Estimated by a model fitted to DFT

Al2O3, C atom at an interstitial site in charge state +2, corundum
functional: estimated r2SCAN
long-range migration barrier: 2.9 eV

SiGe (F-43m), Ru in interstitial configuration carrying total charge +2, ordered zinc-blende
functional: ML-predicted r2SCAN
migration barrier: 1.23 eV

ZrO2, diffusing C interstitials [+4], tetragonal
functional: surrogate r2SCAN
rate-limiting migration barrier: 1.55 eV

HfO2 (Pca21), vanadium migration by the interstitial mechanism, polar orthorhombic, charge 0
functional: ML-estimated DFT (r2SCAN)
migration barrier: 2.27 eV

BN (F-43m), Nb_B–V_B pair carrying total charge -1, zinc-blende
functional: ML-r2SCAN
activation energy for migration: 3.87 eV

AlAs, Pd_i^+2, zinc-blende
functional: ML-estimated r2SCAN
migration barrier: 0.68 eV

ZnTe (F-43m), Ti migration by the vacancy mechanism, zinc-blende, on Zn's site, paired with a vacancy of Zn, charge -1
functional: ML-estimated r2SCAN
migration barrier: 1.49 eV

CdTe, interstitially diffusing Co in the +1 charge state, zinc-blende
functional: ML-estimated r2SCAN
hopping barrier for long-range diffusion: 0.44 eV

zinc-blende ZnS, +2 state of Ti in interstitial configuration
functional: ML-predicted r2SCAN
diffusion barrier: 1.2 eV

rutile TiO2, +6 state of Mo in interstitial configuration
functional: estimated r2SCAN
migration barrier: 1.26 eV

zinc-blende InP, N(i) [-1]
functional: estimated r2SCAN
migration barrier: 1.55 eV

HfZrO4 (Pc), Te on interstitial sites with charge +4, ordered ferroelectric
functional: estimated HSE06
rate-limiting migration barrier: 2.28 eV

BeO (P63mc), Nb hopping via vacancies, wurtzite, on Be's site, paired with a vacancy of Be, charge +1
functional: ML-estimated r2SCAN
energy barrier for diffusion (excluding formation): 2.66 eV

garnet Y$_{3}$Al$_{5}$O$_{12}$, vanadium hopping between interstitial positions, 2+ charge state
functional: estimated r²SCAN
migration barrier: 1.2 eV

SiC (F-43m), Sn(Si) diffusing via V(Si) in the +2 charge state, 3C
functional: ML-estimated r2SCAN
kinetic barrier to long-range diffusion: 7.15 eV